ML-r²SCAN+rVV10 predicts that 1L MoSSe (Se side down) supported on Ir(111) has a work of separation without relaxation of 1.17 J/m^2. ML-r2SCAN gives the Al2O3–crystalline Zr3Mg interface, interfacial oxygen 4.5 nm⁻² (remark: a learned potential made the glass; this method failed a lab check) an eWF of 3.48 eV. ML-r²SCAN+rVV10 gives C15H12N2O (space group P1) a CBM effective mass of 5.8 m0. ML-r²SCAN+rVV10 predicts that Ba1 K1 La1 S3 (space group Cmcm) (remark: without LO-TO splitting) has a maximum zone-center phonon frequency (no LO-TO splitting) of 264 cm⁻¹. ML-r²SCAN with HSE06's shift predicts that amorphous Ge0.35As0.05Te0.47Se0.13 (remark: a learned potential made the glass; this method failed a lab check) has an estimated Tauc optical gap of 0.59 eV. ML-r²SCAN with HSE06 band edges gives the GaN(0001)/ZrSi2 interface (remark: this method failed a lab check) a barrier height Φ_Bn of 0.53 eV. ML-HSE06 + SOC gives the In0.5Ga0.5As0.625Sb0.375–In0.1875Al0.8125As0.5625Sb0.4375 heterointerface, pseudomorphic on In0.5625Al0.4375As(001) (remark: this method failed a lab check) a valence band offset (In0.5Ga0.5As0.625Sb0.375 relative to In0.1875Al0.8125As0.5625Sb0.4375) of 0.43 eV. ML-r²SCAN+U gives a (10-14) slab of Fe2 Mo3 O12 (space group R-3) (from the bulk band edges) an ionization potential of 8.58 eV. ML-r²SCANh predicts that Al1 Am3 Hg1 In2 O12 Sn1 (space group Cmcm) has a static ε_r of 17.7. ML-r²SCAN with HSE06 band edges predicts that Li on Mg's site in Mg2HfO4 (space group C2/m) (remark: further charges may be stable) has a charge-state transition level (0/−) referenced to the VBM of 1.35 eV. ML-r2SCAN predicts that Hf2 Ni3 V5 (space group P4/mmm) has an ω_p of 2.49 eV. ML-HSE06 predicts that C6 Ce5 Ta1 (space group C2/m) has an estimated band gap of 0.00 eV. ML-DD-RSH-CAM gives a H interstitial defect in K7 Ni6 Pt6 S17 (space group R-3m) (remark: further charges may be stable) a charge-state transition level (0/−) referenced to the VBM of 1.97 eV. ML-r²SCAN+rVV10 with HSE06 band edges predicts that rhombohedral Sr3P2O8(01-12) grown on cubic Mg2Si(110) has a valence band offset (Sr3P2O8 relative to Mg2Si) of -4.74 eV. ML-r²SCAN+rVV10 predicts that a neutral Cu monovacancy in ordered CuInSe1.5S0.5 (space group C2) (in the copper-rich limit) has an energy of formation of 0.36 eV. ML-r2SCAN gives a (001) slab of Hf1 Sb1 Y1 (space group I4/mmm) an E_surf of 0.86 J/m^2.